compound  space group  functional  remark  result
amorphous SiO2/HfO2 gate stack with 50% Bi–50% Ta oxide dipole layer  -  ML-r2SCAN meta-GGA  a learned potential made the glass; this method failed a lab check; the HfO2 is largely crystalline  threshold shift -0.47 V
Mg2Cu4GeAs6Se7O8  P-1  ML-HSEsol  without LO-TO splitting  top optical phonon 784 cm⁻¹